ML estimates for materials that may not exist (not calculations)

[ML-r²SCAN with HSE06 band edges] Mo2ON2 (P1), point defect La_N (remark: further charges may be stable): acceptor level (0/−1) above Ev = 0.76 eV
[ML-DD-RSH-CAM] Sr2SnSiP4 (I-4), point defect V_P (remark: further charges may be stable): acceptor level (0/−1) above Ev = 1.33 eV
[ML-r²SCAN with HSE06 band edges] Na4HfO4 (P-1), interstitial O (remark: further charges may be stable): acceptor level (0/−1) above Ev = 2.47 eV
[ML-DD-RSH-CAM] CdMg4Te4O (Imm2), point defect V_O (remark: further charges may be stable): acceptor level (0/−1) above Ev = 2.74 eV
[ML-r²SCAN+rVV10 with HSE06 band edges] FrHBr2 (C2/c), Se on Br's site (remark: further charges may be stable): acceptor level (0/−1) above Ev = 2.52 eV
[ML-r²SCAN with HSE06 band edges] Sr3B2S6 (C2/c), point defect N_S (remark: further charges may be stable): acceptor level (0/−1) above Ev = 1.36 eV
[ML-HSE06] In2SnSe4 (Pnma), point defect Sn_In (remark: further charges may be stable): acceptor level (0/−1) above Ev = 0.71 eV
[ML-HSE06] C15H18O2 (P-1), point defect V_C (remark: further charges may be stable): acceptor level (0/−1) above Ev = 3.91 eV
[ML-r²SCAN with HSE06 band edges] BaSr(CO3)2 (P21/m), interstitial O (remark: further charges may be stable): acceptor level (0/−1) above Ev = 2.22 eV
[ML-r²SCAN+rVV10 with HSE06 band edges] Ba2GeAs2 (P21/c), point defect H_i (remark: further charges may be stable): acceptor level (0/−1) above Ev = 0.48 eV
[ML-HSE06] Na2HfSi2O7 (P-1), point defect Al_Si (remark: further charges may be stable): acceptor level (0/−1) above Ev = 1.04 eV
[ML-HSE06] AgCd2InSe4 (I-42m), Ag vacancy (remark: further charges may be stable): acceptor level (0/−1) above Ev = 0.04 eV